crystal  symmetry  case  theory  remark  result
monolayer PtTe2 contacted by PtTe  -  -  ML-r2SCAN+rVV10 with HSE06 band edges  this method failed a lab check  Ec − EF at the interface 0.79 eV
Mg5TaTiN2O6  P21, no. 4  -  ML-DD-r2SCANH with spin-orbit coupling  -  estimated band gap 2.09 eV
monolayer SnSe2 contacted by TiTe2  -  -  ML-r2SCAN+rVV10  -  work of separation without relaxation 0.25 J m-2
BaLu2CoO5  Pnma, no. 62  -  ML-r2SCAN+U+rVV10  -  effective mass of a hole (m*h) 16.3 m0
BaSnSb2S6  C2/c, no. 15  -  ML-HSE06  -  estimated band gap 1.83 eV
PrCo2Al8  Pbam  (201) surface  ML-r2SCAN  -  E_vac − EF 4.11 eV
Be3SeS2  Imm2  (101) surface  ML-r2SCAN  -  IP 6.47 eV
monolayer HfSe2 contacted by Tl(10-10)  -  -  ML-r2SCAN+rVV10  -  work of separation without relaxation 0.48 J m-2